| Compound | Space group | System | Functional | Remark | Result |
|---|---|---|---|---|---|
| CoF5Gd | C2/c | - | ML-r2SCAN+U and HSE06 | - | electronic permittivity 2.25 |
| As2Ba3O6 | R-3m | - | ML-r2SCAN | - | mean lattice thermal conductivity with one isotope of each element at 300 K by the Boltzmann equation in r2SCAN 1.13 W/(m K) |
| TiNbBi intermetallic | P4/m | - | ML-r2SCAN | - | predicted band gap 0.00 eV |
| InGaS2 (indium gallium sulfide) | P6_3mc | (10-13)-oriented surface | ML-RPBE | - | adsorption energy of CO by RPBE -0.18 eV |
| CdPSbSr2 | Cmc2_1 | (010)-oriented surface | ML-r2SCAN | - | ionization energy 2.86 eV |
| H14N23O | P-1 | - | ML-r2SCAN+rVV10 | - | hole mass 17.9 m_e |
| ML SnS2 on a Hf(0001) electrode | - | - | ML-r2SCAN+rVV10 with HSE06 band edges | this method failed a lab check | electron barrier 1.11 eV |
| Cu2Sn | P63/mmc | - | ML-r2SCAN | - | formation energy 0.12 eV/atom |
| LaSe contact on 6H-SiC(000-1) | - | - | ML-r2SCAN with HSE06 band edges | this method failed a lab check | electron barrier 2.63 eV |
| Hf4AuPt3 | Pmmm | - | ML-r2SCAN | - | plasma frequency 5.53 eV |
| amorphous P22Sb5Te62S11 | - | - | ML-r2SCAN+rVV10 | a learned potential made the glass | density 4.95 g/cm³ |
| GeWO4 | Pna21 | - | ML-r2SCAN | - | electronic permittivity 6.52 |
| (Ca,Pr)Ox-inserted amorphous SiO2/HfO2 (inserted cations: 50% Ca, 50% Pr) | - | - | ML-r2SCAN | a learned potential made the glass; this method failed a lab check; the HfO2 is largely crystalline | threshold shift -0.777 V |
| CuFeSe2 (copper iron selenide) | P-42m | - | ML-r2SCAN+rVV10 | - | mean linear thermal expansion at 300 K 8.7 ppm/K |
| KEuSi3Ge2O12 | P41 | - | ML-r2SCANh | - | predicted band gap 2.50 eV |
| CaCoB14 | Imma | - | ML-r2SCAN | - | mean linear thermal expansion at 300 K 4.8 ppm/K |